Surrogate-model predictions

We ran estimated r2SCAN on interstitial molybdenum (Mo_i) diffusion in hexagonal BeO [P63mc, no. 186] (wurtzite, charge state +3) and found that its migration barrier is 2.43 eV. When interstitial potassium (K_i) diffusion in cubic CaF2 [Fm-3m, no. 225] (fluorite-type, charge state +1) is calculated with ML-HSE06, the migration barrier is 1.97 eV. We ran ML-r2SCAN on vacancy-assisted diffusion of substitutional vanadium on carbon sites in hexagonal SiC [P63mc, no. 186] (4H, charge state -1) and found that its migration barrier is 4.46 eV. We ran ML-r2SCAN on Ni migration by the interstitial mechanism in SrTiO3 [I4/mcm] (tetragonal, charge +4) and found that its migration barrier is 2.14 eV. When interstitial beryllium (Be_i) diffusion in GaSb (charge state +2) is calculated with ML-r2SCAN, the migration barrier is 0.48 eV. When Ga migration by the interstitial mechanism in ZrSiO4 [I41/amd] (zircon-type, charge +1) is calculated with ML-predicted r2SCAN, the migration barrier is 0.19 eV. When interstitial cadmium (Cd_i) diffusion in orthorhombic HfO2 [Pca21, no. 29] (polar orthorhombic, charge state 0) is calculated with estimated HSE06, the migration barrier is 1.37 eV. When vacancy-assisted diffusion of substitutional hafnium on titanium sites in hexagonal Ti [P63/mmc, no. 194] (hcp) is calculated with ML-estimated r2SCAN, the migration barrier is 0.68 eV. We ran surrogate r2SCAN on interstitial titanium (Ti_i) diffusion in CdTe (charge state +2) and found that its migration barrier is 1 eV. When S migration by the vacancy mechanism in Al2O3 [C2/m] (θ-phase, on O's site, paired with a vacancy of O, charge -2) is calculated with surrogate HSE06, the migration barrier is 4.68 eV. When interstitial cobalt (Co_i) diffusion in cubic Cu2O [Pn-3m, no. 224] (cuprite, charge state 0) is calculated with ML-predicted HSE06, the migration barrier is 0.33 eV. We ran ML-estimated r2SCAN on vacancy-assisted diffusion of substitutional lithium on tantalum sites in hexagonal TaN [P-6m2, no. 187] (WC-type) and found that its migration barrier is 2.96 eV.